Machine-learning estimates, not calculations

When P4/mmm NbIr(101) on Pm-3n Cr3Si(111) is calculated with ML-estimated r²SCAN+rVV10, the work of separation W_sep is 4.73 J m⁻².
When cubic Ti3AlC(100) deposited on tetragonal Co2B(110) is calculated with ML-estimated r²SCAN+rVV10, the work of separation W_sep is 4.51 J m⁻².
When monoclinic TiS3(101) deposited on rhombohedral Sr3P2O8(01-15) is calculated with ML-estimated r²SCAN+rVV10, the work of separation W_sep is 0.45 J m⁻².
When P63/mmc NiSb(10-10) on I4/mcm Mo2B(001) is calculated with ML-estimated r²SCAN+rVV10, the work of separation W_sep is 2.72 J m⁻².
When Ta-terminated tungsten carbide-type TaN(10−12) with a CuPd(110) overlayer is calculated with ML-estimated r²SCAN+rVV10 (remark: this method has passed no lab check, and failed one on pairs that react), the work of separation W_sep is 4.12 J m⁻².
When Ta-terminated Ta2N(0001) with a Pb(111) overlayer is calculated with ML-estimated r²SCAN+rVV10 (remark: this method has passed no lab check, and failed one on pairs that react), the work of separation W_sep is 2.71 J m⁻².
We ran ML-estimated r²SCAN+rVV10 on tetragonal Zr3Si(100) deposited on hexagonal ZrTe(10-10) and found that its work of separation W_sep is 1.91 J m⁻².
When Pmn21 Te2SO7(010) on C2/m As2Te3(100) is calculated with ML-estimated r²SCAN+rVV10, the work of separation W_sep is 0.12 J m⁻².
When hexagonal TaGe2(0001) deposited on cubic AuZn(100) is calculated with ML-estimated r²SCAN+rVV10, the work of separation W_sep is 2.49 J m⁻².
We ran ML-estimated r²SCAN+rVV10 on cubic LaRh2(100) deposited on orthorhombic Sr2Ta2O7(010) (remark: this method failed a lab check: work of separation) and found that its work of separation W_sep is 1.11 J m⁻².
We ran ML-estimated r²SCAN+rVV10 on tetragonal CuAl2(211) deposited on cubic PdAs2(100) and found that its work of separation W_sep is 1.86 J m⁻².
When tetragonal WB(112) deposited on cubic CaS(100) is calculated with ML-estimated r²SCAN+rVV10 (remark: this method failed a lab check: work of separation), the work of separation W_sep is 1.05 J m⁻².
When I4/mmm MoSi2(101) on Cmmm BiTi8O7(010) is calculated with ML-estimated r²SCAN+rVV10, the work of separation W_sep is 2.01 J m⁻².
When tetragonal In(101) deposited on rhombohedral MoS2(0001) is calculated with ML-estimated r²SCAN+rVV10 (remark: this method failed a lab check: work of separation), the work of separation W_sep is 0.47 J m⁻².
When cubic CuAu3(100) deposited on orthorhombic Cu2MgSiSe4(010) is calculated with ML-estimated r²SCAN+rVV10 (remark: this method failed a lab check: work of separation), the work of separation W_sep is 1.14 J m⁻².
When hexagonal Be(0001) deposited on cubic ZnSe(111)B is calculated with ML-estimated r²SCAN+rVV10 (remark: this method failed a lab check: work of separation), the work of separation W_sep is 0.73 J m⁻².
We ran ML-estimated r²SCAN+rVV10 on cubic NbRuSb(110) deposited on hexagonal AlN(11-20) and found that its work of separation W_sep is 2.01 J m⁻².
When orthorhombic Cd2GeAs4(001) deposited on rhombohedral BaTiF6(01-12) is calculated with ML-estimated r²SCAN+rVV10, the work of separation W_sep is 0.25 J m⁻².
We ran ML-estimated r²SCAN+rVV10 on P63/mmc PtSb(10-11) on P42/mmc PtS(100) (remark: this method failed a lab check: work of separation) and found that its work of separation W_sep is 1.91 J m⁻².
When orthorhombic CsS(101) deposited on rhombohedral RbTbSe2(10-14) is calculated with ML-estimated r²SCAN+rVV10, the work of separation W_sep is 0.38 J m⁻².
When cubic YRh2(111) deposited on trigonal Ta2N(0001) is calculated with ML-estimated r²SCAN+rVV10, the work of separation W_sep is 4.19 J m⁻².
When cubic Nb3Ge(111) deposited on rhombohedral BaSnF6(11-20) is calculated with ML-estimated r²SCAN+rVV10 (remark: this method failed a lab check: work of separation), the work of separation W_sep is 1.33 J m⁻².
When BaO-terminated BaSnO3(001) with a La(001) overlayer is calculated with ML-estimated r²SCAN+rVV10 (remark: this method failed a lab check: a work of adhesion's change between two substrates), the work of separation W_sep is 1.31 J m⁻².
We ran ML-estimated r²SCAN+rVV10 on cubic KBr(100) deposited on orthorhombic ScAlN2(010) [wurtzite (10-10)] and found that its work of separation W_sep is 0.59 J m⁻².
We ran ML-estimated r²SCAN+rVV10 on rhombohedral Ni3C(01-12) deposited on hexagonal Tb(10-11) and found that its work of separation W_sep is 4 J m⁻².
We ran ML-estimated r²SCAN+rVV10 on cubic TiN(100) deposited on cubic LiTl(100) and found that its work of separation W_sep is 1.26 J m⁻².
We ran ML-estimated r²SCAN+rVV10 on P-3m1 TiTe2(0001) on P63/mmc V2GaC(0001) and found that its work of separation W_sep is 2.12 J m⁻².
We ran ML-estimated r²SCAN+rVV10 on cubic Ba3SnO(110) deposited on rhombohedral LiPb(11-20) and found that its work of separation W_sep is 0.69 J m⁻².
When Fm-3m Co2MnAl(100) on Pa-3 PtP2(100) is calculated with ML-estimated r²SCAN+rVV10 (remark: this method failed a lab check: work of separation), the work of separation W_sep is 3.45 J m⁻².
When cubic LaRu2(111) deposited on tetragonal TmOI(001) is calculated with ML-estimated r²SCAN+rVV10 (remark: this method failed a lab check: work of separation), the work of separation W_sep is 0.89 J m⁻².
When Pnma BaCu2Se2(101) on P-3m1 SrMg2Bi2(0001) is calculated with ML-estimated r²SCAN+rVV10, the work of separation W_sep is 0.8 J m⁻².
We ran ML-estimated r²SCAN+rVV10 on orthorhombic Sr2In2O5(100) deposited on hexagonal InGaO3(11-20) and found that its work of separation W_sep is 1.75 J m⁻².